Predictions of a model fitted to DFT:

ML-r²SCAN run on LiLa2HO3 (space group P-1) finished: high-frequency dielectric constant = 4.6
ML-HSE06 run on Na11AgAl4F24 (space group R3) finished: high-frequency dielectric constant = 1.9
ML-r²SCAN run on RbInTe2 (space group P4/mbm) finished: high-frequency dielectric constant = 6.2
ML-r2SCAN+U and HSE06 run on BaFeGe4O10 (space group P-1) finished: high-frequency dielectric constant = 3.2
ML-r²SCAN run on Ca3Cd2As2Se2 (space group Pnnm) finished: ε_∞ (r2SCAN) = 7.8
ML-HSE06 run on Ca3In2N4 (space group P1) finished: high-frequency dielectric constant = 5.9
ML-r2SCAN+U and HSE06 run on K2P3S8 (space group P4bm) finished: high-frequency dielectric constant = 3.9
ML-r2SCAN+U+rVV10 and HSE06 run on MgC4H4O4·4H2O (space group P-1) finished: high-frequency dielectric constant = 2.3